Estimates, from a fitted model

Columns: ML-estimated energy gap [eV]; ML-estimated melting point T_m [kelvin]; ML-estimated shear modulus G [gigapascals]; ML-estimated formation enthalpy [eV/atom]
As$_3$RhSi$_3$ | 1.24, 1322, 67, -0.37
ScTaS$_4$ | 1.37, 1549, 26.0, -1.51
AgLaNS | 1.64, 1508, 39.5, -1.19
Tl$_4$Si$_3$Se$_{14}$ | 1.68, 789, 10.2, -0.37
CaSF | 2.86, 1293, 31.6, -2.91
SeFe(BiO$_3$)$_2$ | 2.44, 1097, 26.5, -1.24
K$_{1.92}$Cs$_{0.08}$AgBiI$_2$Br$_4$ | 2.19, 745, 7.8, -1.09
Zr$_{0.9}$Ti$_{0.1}$S$_3$ | 1.81, 1486, 26.0, -1.56